Sr3Al2Zn11In3 (space group Immm) | ML-r²SCAN | predicted band gap 0.0 eV
PdP4F12 (space group I-43m) | ML-r2SCAN+rVV10 | predicted band gap 4.6 eV
MnPt4Cu4 (space group I4/mmm) | ML-r²SCAN | predicted band gap 0.0 eV
LiRhAl2 (space group P-3m1) | ML-r²SCAN | predicted band gap 0.0 eV